ML estimates:

According to ML-r²SCAN with spin–orbit coupling, K4Y3BiSe8 (space group R-3m, no. 166) has a SOC-induced spin-splitting parameter α (conduction band) of 0.0000 eV Å.

According to ML-DFT-r2SCAN, SrCa2Pt2 (space group P4/mbm, no. 127) has a width of the hyperbolic region of 0.000 eV.

At the ML-r²SCAN+rVV10 level, In14Sn3Pd7Se33 (space group Cm) shows a ρ × λ (best axis) of 63.1 ×10⁻¹⁶ Ω m².

At the ML-r²SCAN+rVV10 and r²SCAN level, GeO (space group Pmn21, no. 31) shows a dimensionless Fröhlich hole–phonon coupling constant of 0.95.

At the ML-DFT-r2SCAN level, HfBa2C3 (space group P-3m1) shows a C13 of 24 GPa.

According to ML-DFT-r2SCAN, Ge6Br4Cl2O9 (space group I41/amd, no. 141) (300 K) has a percentage of the inverse lifetime of heat-carrying phonons due to four-phonon collisions of 24.2.

At the ML-DFT-r2SCAN level, Bi6ZnO8(SeO4)2 (space group C2, no. 5) shows a density ρ of 7.65 g cm⁻³.

According to ML-DFT-r2SCAN, Pr2MgIr2 (space group Immm, no. 71) has an ε″ (interband, 0.5 eV) of 44.2.

At the ML-r²SCAN+rVV10 level, RbLiSnSb2 (space group I-4m2, no. 119) shows a density ρ of 4.77 g cm⁻³.

At the ML-DFT-r2SCAN level, Ag10PdPt (space group P4/mbm) shows a volume-normalized absorption cross section of a small nanosphere in water (700–1350 nm) of 2.76 μm²/μm³.

According to ML-DFT-r2SCAN, RbLi2Ga (space group C2/m, no. 12) has a density ρ of 2.38 g cm⁻³.

At the ML-r²SCAN shifted to the HSE06 gap with spin–orbit coupling level, BaGeBi4O8 (space group R3m, no. 160) shows a refractive index n in the crystallographic c direction at λ = 589 nm of 2.58.

At the ML-r²SCAN+rVV10 level, TiRu2P3 (space group R-3m, no. 166) shows a cohesion energy calculated with SO coupling of 5.44 eV per atom.

According to ML-DFT-r2SCAN, Co2SiB2 (space group Cmmm, no. 65) has an opaque-surface solar absorptance α_sol of 46.9 %.

At the ML-DFT-r2SCAN level, Cu2Au5Al (space group Pbam, no. 55) shows an E-modulus of 80 GPa.

According to ML-DFT-r2SCAN, Ba6ZrBr4F12 (space group P-1, no. 2) has an elastic anisotropy index Aᵁ of 0.53.

At the ML-DFT-r2SCAN level, Ca2CrTaO6 (space group P-1, no. 2) shows a zero-point energy (ZPE) of 66.2 meV atom⁻¹.

At the ML-r²SCAN+U and HSE06 level, Rb2UI6 (space group Fm-3m) shows a refractive index anisotropy (Δn) of 0.005.

According to ML-r²SCAN+U shifted to the HSE06 gap, Zn2Mn2P2O9 (space group P-3c1, no. 165) has a RI at 589 nm (polarization ⊥ c) of 1.77.

According to ML-DFT-HSE06, the (201) surface of Y2O2(O2) (space group C2/m) (from the bulk band edges) has an EA of 0.93 eV.

At the ML-DFT-r2SCAN level, InSbO3 (space group R3m, no. 160) shows a maximum energy harvesting figure of merit of 19.56 GPa.

At the ML-DFT-r2SCAN level, Cd4Hg2Te3Se3 (space group P-1, no. 2) shows a T_D derived from the average phonon frequency of 192 K.

At the ML-DFT-r2SCAN level, the (101) Tb3Zn6PdPt2 surface (space group I4/mmm, no. 139) shows an isotropic part of the surface stress tensor (positive for tension) of 0.91 N/m.

At the ML-DFT-r2SCAN level, Mg2FePd (space group Fm-3m, no. 225) shows a D(E_F) of 0.503 per eV per atom.

According to ML-DFT-r2SCAN, Ag2HfIn (space group Fm-3m, no. 225) has an opaque-surface solar absorptance α_sol of 48.0 %.

According to ML-DFT-r2SCAN, SmSc2Si (space group Pnma, no. 62) has a reflectivity at the dip of 42.8 %.

According to ML-DFT-r2SCAN, Ta2MnGaN (space group Pmm2, no. 25) has a Drude plasma energy (maximum over directions) of 3.59 eV.

At the ML-r²SCAN+rVV10 level, NaTi2Mn4Te6 (space group P-3m1, no. 164) shows a reflectance at 650 nm of 33.3 %.

According to ML-r²SCAN+rVV10 shifted to the HSE06 gap, CsPbVSe4 (space group P-1, no. 2) has a birefringence (λ = 589 nm) of 0.60.

At the ML-DFT-r2SCAN level, Sr2PdZnIn4 (space group Amm2) shows a minimum plasma frequency of 3.69 eV.

According to ML-r²SCAN+rVV10, K6Pa2Sn2Bi4S17 (space group P-1) has a highest LO phonon frequency at Γ of 349 cm-1.

At the ML-DFT-r2SCAN level, Li4Al6Au7 (space group Cmcm, no. 63) shows an ε″ (interband, 3 eV) of 10.5.